| Compound | Symmetry | System | Method | Remark | Result |
|---|---|---|---|---|---|
| Ga2Cu16Sn6BiPd | P2 | - | ML-PBEsol | - | modulus of rigidity (G) 44.7 GPa |
| La2SrBr8 | C2/m, monoclinic | - | ML-r2SCAN and r2SCAN+rVV10 | - | static εr 9.2 |
| Sc5SiS5 | C2/m, monoclinic | (001) facet | ML-r²SCAN | - | surface formation energy 0.77 J/m² |
| Mo host with Hg solute at T = 500 K | - | - | ML-r²SCAN | - | grain boundary segregation free energy -1.31 eV |
| Cu10Zr3Th3Li2F27 | C2/m, monoclinic | - | ML-r²SCAN | - | formation energy from the elements -2.93 eV/atom |
| amorphous Si52Al28Hf20 oxide | - | - | ML-r2SCAN+rVV10 | a learned potential made the glass | density 3.82 g/cc |
| Pt2Pd2SeS3 | P-4m2, tetragonal | - | ML-r²SCAN | - | plasma energy ħω_p 0.51 eV |
| NbPPb8O13 | C2/m, monoclinic | - | ML-HSE06 | - | predicted Eg 2.73 eV |